CuPd(110) on MoO3(100) (molybdite structure) by ML-r²SCAN+rVV10 (remark: this method failed a lab check) -> interface separation energy 0.81 J m⁻²
P42/mnm MgF2(100) on I-42d CuGaS2(110) by ML-r²SCAN+rVV10 with HSE06 band edges -> valence band offset (film relative to the substrate) -5.77 eV
Mo4 O16 Rb4 Th1 (#15), Nb_Th center by ML-r²SCAN with HSE06 band edges (remark: further charges may be stable) -> (+/0) thermodynamic transition level above the valence band edge 3.58 eV
Bi1 F1 Mo1 O4 (#12) by ML-DFT-r2SCAN -> ε_inf 3.62
Mg2 S4 Zr1 (#63) by ML-DFT-r2SCAN -> hole effective mass 0.85 m₀
Lu6 O42 Rb8 Ru1 Sr6 Te7 (#148) by ML-r²SCAN, quasi-harmonic to first order -> direction-averaged linear expansion coefficient αL(300 K) computed with the r2SCAN functional 9.0 ppm/K
monoclinic BiVO4(010) on top of cubic SrTe(100) by ML-r²SCAN+rVV10 (remark: this method failed a lab check) -> work of separation per unit area 0.69 J m⁻²
rock-salt NdN(100) on a cubic NaBr(100) substrate by ML-r²SCAN+rVV10 with HSE06 band edges (remark: 4f levels left out) -> valence band offset (film relative to the substrate) 3.26 eV
Ca1 F6 Zr1 (#13), Ca_i center by ML-r²SCAN+rVV10 with HSE06 band edges (remark: further charges may be stable) -> (0/−) thermodynamic transition level above the valence band edge 8.14 eV
C1 S5 Sr1 Te1 (#61), pair of Sr_Te and Te_Sr antisite defects, charge: 0 by ML-DFT-r2SCAN -> total energy change on exchanging the positions of two nearby atoms 1.42 eV
amorphous BSiAlOxNy (B:Si:Al = 39:36:25, O:N = 39:61) by ML-r²SCAN with HSE06's shift (remark: a learned potential made the glass; this method failed a lab check) -> estimated Tauc gap 4.80 eV
Mo(110) in contact with MoSi2(110) by ML-r²SCAN+rVV10 (remark: this method failed a lab check) -> interface separation energy 4.92 J m⁻²